Machine-learning estimates, not calculations

Calculations on cubic YbHg (110) on top of orthorhombic AlGaN$_2$ (100) [wurtzite (11-20)] with ML-estimated r2SCAN+rVV10 (remark: this method failed a lab check: work of separation) yield an ideal work of separation of 1.61 J/m².

Calculations on hexagonal Sc$_5$Ge$_3$ (0001) on top of hexagonal Ta$_3$AlC$_2$ (0001) with ML-estimated r2SCAN+rVV10 yield an ideal work of separation of 3.65 J/m².

Calculations on Fm-3m CsH(100) on P63/mmc SrAgP(10-12) with ML-estimated r2SCAN+rVV10 yield an ideal work of separation of 0.68 J/m².

With ML-estimated r2SCAN+rVV10, we obtain for Im-3m V(111) on I41/amd CaCrO4(101) (remark: this method failed a lab check: work of separation) an ideal work of separation of 3.58 J/m².

Calculations on rock-salt PaN (111) on top of orthorhombic Al$_4$CO$_4$ (110) with ML-estimated r2SCAN+rVV10 (remark: this method failed a lab check: work of separation) yield an ideal work of separation of 1.86 J/m².

With ML-estimated r2SCAN+rVV10, we obtain for Ca(111) on HfSi(111) (FeB structure) (remark: this method has passed no lab check, and failed one on pairs that react) an ideal work of separation of 1.92 J/m².

Calculations on P63/mmc Ta4AlC3(0001) on F-43m GaP(110) with ML-estimated r2SCAN+rVV10 (remark: this method failed a lab check: work of separation) yield an ideal work of separation of 3.04 J/m².

Calculations on hexagonal Be (0001) on top of tetragonal K$_2$PdCl$_4$ (100) with ML-estimated r2SCAN+rVV10 (remark: this method failed a lab check: work of separation) yield an ideal work of separation of 0.18 J/m².

With ML-estimated r2SCAN+rVV10, we obtain for C2/m TaSb2(20-1) on Pnma TiSi(110) an ideal work of separation of 1.67 J/m².

Calculations on hexagonal Ti (10$\bar{1}$0) on top of antiperovskite Ti$_3$InN (100) with ML-estimated r2SCAN+rVV10 yield an ideal work of separation of 4.2 J/m².

Calculations on monoclinic Ni$_3$Sn$_4$ (20$\bar{1}$) on top of fcc Pt (110) with ML-estimated r2SCAN+rVV10 yield an ideal work of separation of 3.57 J/m².

With ML-estimated r2SCAN+rVV10, we obtain for cubic Cu$_3$TaSe$_4$ (100) on top of tetragonal Cu$_2$CdGeSe$_4$ (001) an ideal work of separation of 0.78 J/m².

With ML-estimated r2SCAN+rVV10, we obtain for cubic Ni$_3$Ge (100) on top of antifluorite Ir$_2$P (100) an ideal work of separation of 5.47 J/m².

With ML-estimated r2SCAN+rVV10, we obtain for trigonal Co$_2$AlSi$_2$ (0001) on top of AuCu3-type TmIn$_3$ (111) an ideal work of separation of 2.18 J/m².

With ML-estimated r2SCAN+rVV10, we obtain for cubic LaMg$_2$ (110) on top of B20 PdGa (110) an ideal work of separation of 2.88 J/m².

Calculations on Fd-3m LiGa(111) on P63/mmc SrAgP(10-12) with ML-estimated r2SCAN+rVV10 (remark: this method failed a lab check: work of separation) yield an ideal work of separation of 1.06 J/m².

Calculations on cubic SrO (100) on top of tetragonal RbAlF$_4$ (111) with ML-estimated r2SCAN+rVV10 yield an ideal work of separation of 0.63 J/m².

With ML-estimated r2SCAN+rVV10, we obtain for cubic LiZn (110) on top of NaCl-type ThSe (100) an ideal work of separation of 1.02 J/m².

Calculations on Pt (001) on top of CoO-terminated PtCoO$_2$ (01$\bar{1}$1) with ML-estimated r2SCAN+rVV10 (remark: this method has passed no lab check, and failed one on pairs that react) yield an ideal work of separation of 2.87 J/m².

With ML-estimated r2SCAN+rVV10, we obtain for body-centered tetragonal In (110) on top of cubic Mg$_3$NF$_3$ (100) (remark: this method failed a lab check: work of separation) an ideal work of separation of 0.46 J/m².

Calculations on hexagonal Zr$_5$Si$_3$ (10$\bar{1}$0) on top of cubic ScAuSn (110) with ML-estimated r2SCAN+rVV10 (remark: this method failed a lab check: work of separation) yield an ideal work of separation of 3.1 J/m².

Calculations on P63/mmc Ti2GaC(0001) on P21 HfZrO4(001) [ferroelectric hafnia (100)] with ML-estimated r2SCAN+rVV10 (remark: this method failed a lab check: work of separation) yield an ideal work of separation of 3.28 J/m².

With ML-estimated r2SCAN+rVV10, we obtain for I41/amd Mo2N(001) on Fd-3m C(111) (remark: this method failed a lab check: work of separation) an ideal work of separation of 5.17 J/m².

Calculations on P-62m TaN(10-10) on P42/ncm AuBr(001) with ML-estimated r2SCAN+rVV10 (remark: this method failed a lab check: work of separation) yield an ideal work of separation of 1.39 J/m².